Formula; Space group; Theory; g(EF) [per eV per atom]
HfRu4Sn2Ge4; I-42m; ML-DFT-r2SCAN; 0.085
Ti6RuBi2; C2/m; ML-DFT-r2SCAN; 0.72
TaCu2Pt5; Pmma; ML-DFT-r2SCAN; 0.433
Mn2Al7ZnAu12; P-6m2; ML-DFT-r2SCAN; 0.285